Compound	Space group	System	Method	Remark	Result
Ga0.875In0.125Sb/In0.375Ga0.625As0.4375Sb0.5625 on a (001) GaSb substrate	-	-	ML-HSE06+SOC	this method failed a lab check	valence band lineup (In0.125Ga0.875Sb measured from In0.375Ga0.625As0.4375Sb0.5625) 0.22 eV
Sc2Au2As (scandium gold arsenide)	P4/mbm	-	ML-r²SCAN+rVV10	-	bulk elastic modulus 113 GPa
BaMgAsF	P4/nmm	La at the Ba position (La_{Ba}), defect formation energy minimized over growth conditions	ML-r²SCAN with HSE06 band edges	further charges may be stable	E_form (EF at midgap) -0.23 eV
amorphous La70Ga30 oxynitride with 26% N	-	-	ML-r2SCAN	a learned potential made the glass	formation energy -2.52 eV/atom
TiHf7O16	P1	-	ML-r2SCAN	-	effective hole mass 2.88 m0
AlZnWZrOx glass (Al:Zn:W:Zr = 61:21:11:7)	-	-	ML-r²SCAN+rVV10	a learned potential made the glass	formation energy -2.82 eV/atom
amorphous Si39Ti26Al20Sr15 oxide	-	-	ML-r²SCAN+rVV10	a learned potential made the glass	modulus of elasticity 78 GPa
Zn4SiS6(1 1 -1) surface	Cc	-	ML-r2SCAN	-	ionization energy 6.36 eV
HfInZrOx glass (Hf:In:Zr = 54:25:21)	-	-	ML-r2SCAN	a learned potential made the glass	ε(0) 19.5
Tl(0001) coating on orthorhombic perovskite-type SrSnO3(001)	-	-	ML-r²SCAN+rVV10 with HSE06 band edges	-	φBn 0.29 eV
Zn4Sb2Te3	P-4	Te vacancy, in the growth that favours it most	ML-r²SCAN with HSE06 band edges	further charges may be stable	E_form (EF at midgap) 2.21 eV
Mg2Ir5GeB2	P4/mbm	neutral Mg vacancy, Mg-rich	ML-r2SCAN	-	E_f 2.52 eV